Machine-learning estimates, not calculations

Task: estimate the ML-predicted r²SCAN+rVV10 result for Ibam Ti6Ge5(110) on Fm-3m Ir(111).
Answer: ideal work of separation (W_sep) 5.29 J/m^2

Task: estimate the ML-predicted r²SCAN+rVV10 result for a film of CaZnF4(001) on KMgH3(110).
Answer: ideal work of separation (W_sep) 1.07 J/m^2

Task: estimate the ML-predicted r²SCAN+rVV10 result for a film of MnSb(10-11) on MoSi2(101).
Answer: ideal work of separation (W_sep) 2.32 J/m^2

Task: estimate the ML-predicted r²SCAN+rVV10 result for Pm-3m LuPd(100) on Fm-3m Ni(110).
Answer: ideal work of separation (W_sep) 4.3 J/m^2

Task: estimate the ML-predicted r²SCAN+rVV10 result for a film of LiPd(10-11) on Fe4N(110).
Answer: ideal work of separation (W_sep) 2.49 J/m^2

Task: estimate the ML-predicted r²SCAN+rVV10 result for a film of NiGe(001) on CaBr2(010) (remark: this method failed a lab check: work of separation).
Answer: ideal work of separation (W_sep) 0.33 J/m^2

Task: estimate the ML-predicted r²SCAN+rVV10 result for a film of Tc(10-10) on Ba2Nb5O9(001).
Answer: ideal work of separation (W_sep) 2.23 J/m^2

Q: What does ML-predicted r²SCAN+rVV10 give for an AgMg(110) coating on Ti-ended CaTiO3(010) (orthorhombic perovskite type) (remark: this method failed a lab check: a work of adhesion's change between two substrates)?
A: The separation work is 1.24 J/m^2.

Task: estimate the ML-predicted r²SCAN+rVV10 result for a film of BaAg2(011) on SrAgP(10-10) (remark: this method failed a lab check: work of separation).
Answer: ideal work of separation (W_sep) 0.94 J/m^2

Q: What does ML-predicted r²SCAN+rVV10 give for a film of Ni3P(110) on YSi(010)?
A: The ideal work of separation (W_sep) is 2.67 J/m^2.

Q: What does ML-predicted r²SCAN+rVV10 give for a film of SmRh(111) on TaIr3(111)?
A: The ideal work of separation (W_sep) is 4.01 J/m^2.

Task: estimate the ML-predicted r²SCAN+rVV10 result for a film of LaMg2(100) on Ti2InN(0001).
Answer: ideal work of separation (W_sep) 2.55 J/m^2